Please note that all values here are machine-learned estimates of the indicated method's results, not actual calculations or measurements. Some random noise has been added.

The estimated HSE06 functional places the pair binding energy (neutral charge states, negative if unbound) for a pair of adjacent defects in Ge comprising the Mn_i defect and an extra vanadium atom between lattice sites at about 2.3 eV.
Note that the estimated HSE06 defect binding energy (pair and separate parts all uncharged, positive means bound) for the first-neighbour pair formed by Ni at a site normally held by Ce and interstitial vanadium in fluorite CeO2 is 4.2 eV.
For the defect-defect binding energy of Li on the Ge sublattice immediately neighbouring Nb on the Si sublattice in SiGe, ordered as zinc blende (the real alloy is random) (remark: all defects neutral), estimated HSE06 yields 3.32 eV.
The binding energy obtained with estimated HSE06 for Ca occupying one Zr site and an extra Pt atom between lattice sites side by side in monoclinic ZrO2 (remark: all defects neutral) is 5.3 eV.
Estimated HSE06 association energy (energy released on pairing, with all species neutral) for a vacancy on the Ce sublattice paired with a single Fe interstitial at nearest-neighbour distance in fluorite CeO2: 4.9 eV.
Estimated dopant segregation energy (best interface site relative to the semiconductor interior, negative if the interface is preferred) for the Ni_i defect at the interface that Si(110) forms with ZrB12 (relaxed from COD 8100741) (remark: an idealized interface) (estimated r2SCAN): -0.8 eV.
Density functional theory with estimated HSE06 puts the neutral-pair binding energy (positive when the pair is more stable than its separate neutral parts) for the first-neighbour pair formed by Zn substituting for Si and Ta at an interstitial site in silicon at 2.08 eV.
For interstitial Mo as a nearest neighbour of a substitutional La atom in silicon (remark: all defects neutral), the defect-pair binding energy at the estimated HSE06 level of theory is about 2.2 eV.
Estimated HSE06 | one Si atom in place of a host O atom and Si on the O sublattice side by side in HfO2 (Pca21) | neutral-state binding energy | -0.3 eV
Our estimated HSE06 estimate of the pair binding energy (neutral charge states, negative if unbound) for Mn at an interstitial site adjacent to In at a site normally held by Si in SiGe is about 1.3 eV.
